Surrogate-model predictions

Calculations on Se<sub>i</sub> migration in bixbyite yttrium sesquioxide (+2 charge state) with ML-predicted r2SCAN meta-GGA yield a migration barrier of 1.64 eV.

With estimated r2SCAN meta-GGA, we obtain for vacancy-assisted diffusion of substitutional iron on zirconium sites in monoclinic zirconium(IV) oxide (neutral) a migration barrier of 2.99 eV.

Calculations on C migration by the vacancy mechanism in Si2N2O [Cmc21] (orthorhombic, on N's site, paired with a vacancy of N, charge +2) with ML-predicted HSE06 hybrid DFT yield a migration barrier of 3.9 eV.

With surrogate r2SCAN meta-GGA, we obtain for C<sub>i</sub> migration in GaAs (gallium monoarsenide) (-1 charge state) a migration barrier of 0.91 eV.

Calculations on vacancy-assisted diffusion of substitutional barium on titanium sites in anatase titanium(IV) oxide (-6 charge state) with surrogate HSE06 hybrid DFT yield a migration barrier of 2.3 eV.

Calculations on Mo<sub>i</sub> migration in ZnSe (zinc monoselenide) (+1 charge state) with estimated r2SCAN meta-GGA yield a migration barrier of 0.66 eV.

Calculations on Br migration by the vacancy mechanism in YF3 [Pnma] (orthorhombic, on F's site, paired with a vacancy of F, charge +1) with ML-predicted HSE06 hybrid DFT yield a migration barrier of 1.34 eV.

Calculations on N<sub>i</sub> migration in hcp cobalt metal with surrogate r2SCAN meta-GGA yield a migration barrier of 1.09 eV.